ML-r2SCAN meta-GGA predicts that CaHfGe2O7 (space group C2) has a strongest infrared line's intensity of 1611 km/mol.
ML-r2SCAN+rVV10 and r2SCAN predicts that the barium manganese uranium sulfide Ba3MnUS6 (space group R-3c) has a strongest infrared line's intensity of 1790 km/mol.
ML-r2SCAN and HSE06 gives the calcium magnesium molybdenum oxide Ca2MgMoO6 (space group C2/m) a strongest infrared line's intensity of 1604 km/mol.
ML-r2SCAN meta-GGA predicts that La3YSi4O14 (space group P1) has a strongest infrared line's intensity of 1807 km/mol.
ML-r2SCAN and HSE06 predicts that Cu[Fe(OH)4]Cl (space group P4/n) has a strongest infrared line's intensity of 3358 km/mol.
ML-r2SCAN+rVV10 and r2SCAN predicts that ScYS3 (space group Pnma) has a strongest infrared line's intensity of 652 km/mol.
ML-r2SCAN+U and HSE06 gives La5Cr2Fe5B4O24 (space group R32) a strongest infrared line's intensity of 6573 km/mol.
ML-r2SCAN meta-GGA gives the sodium lithium copper oxide NaLiCu2O4 (space group Cm) a strongest infrared line's intensity of 1027 km/mol.
ML-r2SCAN meta-GGA gives Ba3PbAs2O9 (space group P-1) a strongest infrared line's intensity of 1259 km/mol.
ML-r2SCAN meta-GGA predicts that the lanthanum silver aluminum selenide La2AgAlSe5 (space group Cmc21) has a strongest infrared line's intensity of 508 km/mol.
ML-r2SCAN meta-GGA gives the lanthanum thulium sulfide LaTm3S6 (space group P21/m) a strongest infrared line's intensity of 1218 km/mol.
ML-r2SCAN+rVV10 and r2SCAN gives the cesium titanium selenide Cs2TiSe3 (space group Cmcm) a strongest infrared line's intensity of 679 km/mol.
ML-r2SCAN meta-GGA gives Nd4Sm2S6O3 (space group Pmc21) a strongest infrared line's intensity of 1877 km/mol.
ML-r2SCAN+U and HSE06 predicts that MgP2O4 (space group Cm) has a strongest infrared line's intensity of 1044 km/mol.
ML-r2SCAN and PBEsol+U gives Mn4Si7 (space group P-4c2) a strongest infrared line's intensity of 5264 km/mol.
ML-r2SCAN meta-GGA gives CaZn(SO4)2 (space group P-3) a strongest infrared line's intensity of 3841 km/mol.